Estimates for ideal, clean interfaces

formula; method; remark; interface separation energy [J m⁻²]
orthorhombic Sb2S3(101) covered by tetragonal FePt(001); estimated r2SCAN+rVV10; this method failed a lab check: work of separation; 2.82